Surrogate-model predictions

{"formula": "Pm-3m MgPd(110) on Fm-3m TaN(100)", "xc": "ML-estimated r2SCAN+rVV10", "work of separation (WoS) [J m⁻²]": 1.96}
{"formula": "WC(10-11)/hexagonal CdS(10-10) interface", "xc": "ML-estimated r2SCAN+rVV10", "remark": "this method failed a lab check: work of separation", "work of separation (WoS) [J m⁻²]": 1.69}
{"formula": "Ru(0001)/Ta2B(211) interface", "xc": "ML-estimated r2SCAN+rVV10", "work of separation (WoS) [J m⁻²]": 5.72}
{"formula": "TaAs2(20-1)/AgInS2(110) interface", "xc": "ML-estimated r2SCAN+rVV10", "remark": "this method failed a lab check: work of separation", "work of separation (WoS) [J m⁻²]": 0.96}
{"formula": "La2BiO2(103)/TmMg(100) interface", "xc": "ML-estimated r2SCAN+rVV10", "work of separation (WoS) [J m⁻²]": 2.07}
{"formula": "TaN(10-11) (P-62m)/Li(110) interface", "xc": "ML-estimated r2SCAN+rVV10", "work of separation (WoS) [J m⁻²]": 2.18}
{"formula": "Cr2AlC(0001)/RbTmO2(0001) interface", "xc": "ML-estimated r2SCAN+rVV10", "remark": "this method failed a lab check: work of separation", "work of separation (WoS) [J m⁻²]": 0.5}
{"formula": "Zn(0001)–zircon-structured YVO4(100) interface", "xc": "ML-estimated r2SCAN+rVV10", "remark": "this method failed a lab check: a work of adhesion's change between two substrates", "interfacial cleavage energy [J m⁻²]": 0.47}